Wherever a method is named below, the value is a machine-learned estimate of what it would give, not a calculation or measurement. Some random noise has been added.

The estimated r2SCAN number for the relaxed separation work (lower of the values for leaving the impurity on the film or on the substrate) of rhombohedral perovskite-type LaAlO3(11-20) coated with TiN(001), with a sheet density of 4.9e14 O atoms per cm² at the boundary (remark: not checked against measurements) is 2.34 J/m2.
For the work of separation (relaxed, with the impurity staying on whichever surface gives the lower energy) for the Ag(111)/TaN(001) (rock salt structure) boundary decorated with H at 0.88 monolayer coverage (remark: not checked against measurements), the estimated r2SCAN value is about 0.8 J/m².
The relaxed film-substrate work of separation for a layer of Pt(111) on a substrate of rutile-type TiO2(110) with 14.4 O atoms per square nanometre sandwiched between them (remark: this method failed a lab check: a work of adhesion's change between two substrates), according to estimated r2SCAN+rVV10, is 0.47 J/m².
Note that the estimated r2SCAN+rVV10 work of separation (relaxed, with the impurity staying on whichever surface gives the lower energy) for Ni(111) on α-silicon nitride-type Si3N4(0001) with F at 0.78 monolayer coverage between them (remark: this method failed its lab check) is 1.7 J/m2.
Going by estimated r2SCAN, the impurity-modified work of separation for Ni(001) on TiO2(110) (rutile structure) with O at a coverage of 0.77 ML trapped beneath the film (remark: not checked against measurements) should be 0.5 J/m².
If estimated r2SCAN is used for an overlayer of Ni(001) on β-NaFeO2-type LiGaO2(010) with B impurities at 1.1e15 cm⁻² at the buried interface (remark: not checked against measurements), the resulting relaxed film-substrate work of separation is 2.8 J/m2.
For Ir(111) on MgWO4(010) (wolframite structure) with C at a dose of 2.2e14 cm^-2 where the two meet (remark: not checked against measurements), the interfacial work of separation (both surfaces relaxed, impurity retained by the one that binds it more strongly) expected from estimated r2SCAN is 0.09 J/m².
The entry for anti-rutile-type Ti2N(110) covered first with an amount of Cl equivalent to 0.08 ML and then with NiAl(110) (remark: this method has passed no lab check, and failed one on pairs that react) records the estimated r2SCAN+rVV10 film-substrate work of separation (including relaxation, with the impurity remaining on the surface where it is more stable) as 1.72 J/m².
Estimated film-substrate work of separation (including relaxation, with the impurity remaining on the surface where it is more stable) for the Cu(111)/tugarinovite-type MoO2(010) interface with 1.4e15 O atoms per square centimetre (remark: not checked against measurements) (estimated r2SCAN): 1.7 J/m2.
Question: For an interface holding Cl at a dose of 3.1e14 cm^-2 between Mg(0001) and rock salt-type MgO(001) (remark: this method failed a lab check: a work of adhesion's change between two substrates), what is the relaxed separation energy per unit area in estimated r2SCAN+rVV10? Answer: about 0.10 J/m².
